Q: What does ML-r²SCAN+rVV10 give for trigonal RbLiTeCl6 (space group P312)?
A: The electron band mass is 2.18 m0.

Task: estimate the ML-hybrid DFT (HSE06) result for orthorhombic YAgO3 (space group Pbcm).
Answer: high-frequency relative permittivity 5.46

Task: estimate the ML-DFT (r2SCAN) result for the cubic Ra2SmNbO6(110) surface (space group Fm-3m).
Answer: E_surf 1.22 J/m^2

Task: estimate the ML-r²SCAN+rVV10 with HSE06 band edges result for R-3m AgInO2(01-12) on I-42d CuBSe2(101).
Answer: valence band offset Ev(AgInO2) − Ev(CuBSe2) -1.18 eV

Q: What does an ML model of a dielectric-dependent hybrid + spin-orbit coupling give for LaSc0.75In0.25O3/Ba0.5Sr0.5TiO3 on SrTiO3(001) (remark: this method failed a lab check)?
A: The valence band offset Ev(LaSc0.75In0.25O3) − Ev(Ba0.5Sr0.5TiO3) is -0.24 eV.

Task: estimate the ML-DFT (r2SCAN) result for tetragonal Sr4Sb2O (space group I4/mmm).
Answer: high-frequency relative permittivity 7.27

Q: What does ML-r²SCAN with HSE06 band edges give for an Ag vacancy defect (Vac_Ag) in orthorhombic Ag5SbSe4 (space group Cmc21) (growth conditions most conducive to defect formation) (remark: further charges may be stable)?
A: The defect formation energy at mid-gap is 0.11 eV.

Q: What does ML-r²SCAN0 give for AlRuS3 (space group R-3c) (remark: without LO-TO splitting)?
A: The highest-frequency Γ mode without LO–TO splitting is 448 cm-1.

Task: estimate the ML-r²SCAN+rVV10 result for a-B0.7C0.05N0.25 (ρ = 3.087 g/cm³) (remark: a learned potential made the glass).
Answer: modulus of elasticity 601 GPa

Task: estimate the ML-r²SCAN+rVV10 with HSE06 band edges result for GeSe (001) covered by PbTe (110).
Answer: valence band offset Ev(PbTe) − Ev(GeSe) -0.10 eV

Q: What does ML-DFT (r2SCAN) give for the orthorhombic La2WO6(001) surface (space group P212121) (from the bulk band edges)?
A: The ionization potential (IP) is 5.84 eV.

Task: estimate the ML model of the study of adsorption in HSE06 (starting from r²SCAN+rVV10's structures) result for the (112) surface of ScTa4Fe5 (space group P4/mmm).
Answer: HSE06 adsorption energy of S -3.42 eV